formula  symmetry  case  functional  result
Ba₂SrB₆O₁₂  R3̄c, no. 167  300 K  ML-r2SCAN  κL 1.50 W m⁻¹ K⁻¹
Ti5Cu3  P4/nmm  -  ML-r2SCAN  lowest of the three principal unscreened plasma energies 2.31 eV
RbIrPbH₆  P3m1, no. 156  -  ML-r2SCAN+rVV10 and r2SCAN  magnitude of the hydrostatic piezoelectric coefficient dh 5.80 pC/N
Mg₅AgGe₆  Immm, no. 71  -  ML-r2SCAN  interband contribution to ε2 at 1 eV 29.1
Nb₂NiSnO₇  P1̄, no. 2  -  ML-r2SCAN with spin–orbit coupling  r2SCAN band gap with spin-orbit coupling 1.75 eV
Ca2RuOs4Si3  P-4m2  -  ML-r2SCAN  E_coh 6.15 eV per atom
Ge₅ZnSe₄  I4/m, no. 87  -  ML-r2SCAN+rVV10  real part of the relative permittivity at 633 nm 9.7
SrFe₂Cu₂  C2/m, no. 12  -  ML-r2SCAN  L* value 77.6